Read every value below as a machine-learned estimate of what the stated method would give, not as a calculation or measurement. Some random noise has been added.

The table lists the ML-predicted DFT-HSE06 trap binding energy (last interstitial only, all species neutral, positive if trapped) for a complex of one vacancy and four Be on adjoining lattice sites in Si (silicon) after capturing an extra boron atom between lattice sites as 3.73 eV.
In the ML-predicted DFT-HSE06 description of a vacancy decorated with two Si on adjacent substitutional sites in diamond-cubic Ge after capturing one oxygen atom in an interstitial position (remark: all defects neutral), the interstitial-to-cluster binding energy is 3.21 eV.
The short answer is that the ML-predicted DFT-HSE06 binding energy (positive if they attract) (between neutral defects) for the complex formed by iron in an interstitial position and platinum in an interstitial position (Fe$_\text{i}$–Pt$_\text{i}$) in germanium is 1.4 eV.
Applied to a vacancy of Si next to Re on Si's site in diamond cubic Si (Fd-3m), ML-predicted DFT-HSE06 gives the binding energy (positive if they attract) (between neutral defects) as about 2.0 eV.
The short answer is that the ML-predicted DFT-HSE06 binding energy of the added interstitial for the Ag_i defect bound to the vacancy-centred As2V cluster in diamond cubic Si (Fd-3m) (remark: all defects neutral) is 3.99 eV.
Next is interstitial Ag next to interstitial Cl in diamond-cubic Ge (Fd-3m), where ML-predicted DFT-HSE06 puts the binding energy (positive if they attract) (between neutral defects) at about 1.05 eV.
For the interstitial detachment energy (cost of moving the added interstitial far from the cluster, all species neutral) for the defect in Si made by adding sulfur at an interstitial site to a vacancy with four Ge on neighbouring lattice sites, the ML-predicted DFT-HSE06 value is about 4.81 eV.
This section concerns the titanium–carbon complex (Ti(i)–C(i)) in Si-I, whose binding energy Eb (energy released on pairing) for neutral pair from neutral constituents in ML-predicted DFT-HSE06 is 1.3 eV.
In ML-predicted DFT-HSE06, the total association energy (energy released when the vacancy and all dopants come together, all species neutral) associated with a monovacancy with one B and two C substituted in its first shell in silicon-I is 1.59 eV.
At the ML-predicted DFT-HSE06 level, the complex binding energy for neutral defects (positive if bound) for a complex of Ga at the Si position and Ag at an interstitial site in zinc-blende Si₀.₅Ge₀.₅ (F-43m, chemically ordered alloy) is 1.7 eV.
